rhombohedral Ga<sub>4</sub>AlSb<sub>5</sub> (R3m) was studied in ML-r2SCAN+rVV10, where its predicted band gap equals 0.61 eV.

Within ML-r2SCAN+rVV10, rhombohedral NaAlSe<sub>2</sub> (R-3m) is found to have a shear modulus of 33.5 GPa.

Within ML-HSE, tetragonal Y<sub>4</sub>Al<sub>3</sub>CrO<sub>12</sub> (P4/mmm) is found to have a predicted band gap of 4.53 eV.

amorphous Al47Zr29Si24 oxynitride with 35% N was studied in ML-r2SCAN with HSE06's shift (remark: a learned potential made the glass; this method failed a lab check), where its predicted Tauc gap equals 3.95 eV.

Within ML-HSE, the rhombohedral Pb<sub>4</sub>GaSb<sub>3</sub>O<sub>13</sub>(0001) surface (R3m) (from the bulk band edges) is found to have an ionization energy of 6.49 eV.

Within ML-r2SCAN with HSE06 band edges, a ZrVSi contact to GaAs(100) (remark: this method failed a lab check) is found to have an electron barrier of 0.54 eV.

triclinic Ba<sub>3</sub>Li<sub>6</sub>Si<sub>2</sub>Bi<sub>2</sub> (P1) was studied in ML-r2SCAN+rVV10, where its energy of formation equals -0.60 eV/atom.

the MgSe<sub>0.375</sub>S<sub>0.625</sub>/Ga<sub>0.875</sub>Al<sub>0.125</sub>As interface (substrate: GaAs(001)) was studied in ML-HSE06 with spin–orbit coupling (remark: this method failed a lab check), where its hole barrier from the first layer into the second equals -2.07 eV.

The (110) surface of Mg3In4 (Cmmm) was studied in ML-GGA-PBEsol, where its work function equals 3.93 eV.

the Cmcm La<sub>3</sub>TaO<sub>7</sub>(110)/P6<sub>3</sub>/mmc BN(0001) heterointerface was studied in ML-r2SCAN+rVV10 with HSE06 band edges, where its valence offset (film less substrate) equals 0.51 eV.

Within ML-r²SCAN, amorphous SiO2/HfO2 with an oxide layer of 50% Ce and 50% Sc (remark: a learned potential made the glass; this method failed a lab check; the HfO2 is largely crystalline) is found to have a threshold shift of -0.382 V.

largely disordered BeTa in contact with a-HfO<sub>2</sub>, interfacial oxygen 7 nm⁻² was studied in ML-r²SCAN (remark: a learned potential made the glass; this method failed a lab check), where its effective work function equals 3.82 eV.

Within ML-r²SCAN, rhombohedral Y<sub>6</sub>Si<sub>3</sub>N<sub>10</sub> (R-3c) (temperature: 300) is found to have a mean lattice thermal conductivity with one isotope of each element at 300 K by the Boltzmann equation in r2SCAN of 2.24 W/(m K).

Within ML-r2SCAN+rVV10, tetragonal RbFrCrBi (P4<sub>2</sub>) is found to have a hole mass of 2.25 m_e.

ScRh4In8 (I4/mmm) was studied in ML-r²SCAN, where its predicted band gap equals 0.00 eV.

Within ML-r2SCAN+rVV10, P-3m1 TiTe<sub>2</sub>(0001)/P2<sub>1</sub>/m ZrS<sub>3</sub>(001) (remark: this method failed a lab check) is found to have a work of separation of 0.28 J/m².